Surrogate-model predictions for possibly hypothetical materials (not first-principles results):

Ge24In8Se68 glass
functional: ML-r2SCAN+rVV10
remark: a learned potential made the glass
mass density (ρ): 4.40 g/cc

SnS monolayer on a Tl(0001) electrode
functional: ML-r2SCAN+rVV10 with HSE06 band edges
remark: this method failed a lab check
n-SBH: 0.63 eV

Sr2CaAu (space group No. 62)
functional: ML-r²SCAN
intraband plasma frequency: 2.14 eV

Fd-3m HfW2(111) on P21 Te2O5(001)
functional: ML-r2SCAN+rVV10 with HSE06 band edges
remark: this method failed a lab check
n-SBH: 0.61 eV

Pr3Pt4 (space group No. 148)
functional: ML-r2SCAN, quasi-harmonic to first order
r2SCAN-calculated average linear thermal expansivity at T = 300 K: 11.5 ×10⁻⁶ K⁻¹

In0.5Al0.5As/Hg0.1875Cd0.125Mg0.6875Se on In0.875Al0.125As(001)
functional: ML-HSE06 + spin-orbit coupling
remark: this method failed a lab check
valence band offset ΔEv (positive if lower in Hg0.1875Cd0.125Mg0.6875Se): 1.00 eV

Tl3UGe2Se6 (space group No. 12)
functional: ML-r2SCAN+rVV10
E_form: -0.65 eV/atom

rubidium metatitanate (Rb2TiO3) (space group No. 12)
functional: ML-r²SCAN
modulus of elasticity in shear: 15.7 GPa

CsK2CrO4 (space group No. 121)
functional: ML-r2SCAN+U
E_form: -1.95 eV/atom

amorphous As51Al43La6 oxynitride with 27% N
functional: ML-r²SCAN
remark: a learned potential made the glass
formation energy per atom (ΔEf): -2.09 eV/atom

PtGe/SiGe(110) Schottky junction
functional: ML-r2SCAN with HSE06 band edges
remark: this method failed a lab check
n-SBH: 0.86 eV

GaAs/Si0.78125Ge0.1875Sn0.03125 heterojunction, coherently strained to (001)-oriented GaAs
functional: ML-HSE06 + spin-orbit coupling
remark: this method failed a lab check
valence band offset ΔEv (positive if lower in Si0.78125Ge0.1875Sn0.03125): -0.06 eV